Estimated by a model fitted to DFT

According to ML-r2SCAN+rVV10, a hexagonal niobium disilicide (10-10)/CsCl-type HoRh (110) junction has an interfacial work of separation of 3.48 J m⁻². At the ML-r2SCAN+rVV10 level, Sb(0001) on YAlO3(010) (orthorhombic perovskite structure) (remark: this method failed a lab check: a work of adhesion's change between two substrates) shows an interfacial work of separation of 0.89 J m⁻². At the ML-r2SCAN+rVV10 level, a cubic MgPd (100)/tetragonal manganese(II) fluoride (100) junction (remark: this method failed a lab check: work of separation) shows an interfacial work of separation of 1.28 J m⁻². According to ML-r2SCAN+rVV10, Fm-3m TaC(100) on Pnma MoGe2(001) has an interfacial work of separation of 2.67 J m⁻². According to ML-r2SCAN+rVV10, R-3m RbLaO2(10-14) on Cmc21 HfGeTe4(010) has an interfacial work of separation of 0.36 J m⁻². At the ML-r2SCAN+rVV10 level, a fcc copper (100)/orthorhombic osmium diphosphide (101) junction (remark: this method failed a lab check: work of separation) shows an interfacial work of separation of 2.92 J m⁻². At the ML-r2SCAN+rVV10 level, a rhombohedral PdCoO2 (01-15)/hexagonal Ru2B3 (10-12) junction shows an interfacial work of separation of 4.3 J m⁻². According to ML-r2SCAN+rVV10, a hexagonal Zr5Si3 (0001)/trigonal SrMg2As2 (0001) junction (remark: this method failed a lab check: work of separation) has an interfacial work of separation of 2.31 J m⁻².